According to ML-r²SCAN, TiHgGa<sub>2</sub> (space group P4/mmm) has a reflectivity at 550 nm of 55.0 %. At the ML-r²SCAN level, Er<sub>4</sub>BiSb<sub>3</sub> (space group Pm-3m) shows an interband contribution to ε<sub>2</sub> at 5 eV of 9.4. According to ML-r²SCAN, Mg<sub>4</sub>AuAl<sub>3</sub> (space group P4/mmm) has a Poisson's ratio σ of 0.328. At the ML-r²SCAN level, Mg3ScV12 (space group P4/nbm) shows a visible transmittance T<sub>vis</sub> at a film thickness of 10 nm of 19.0 %.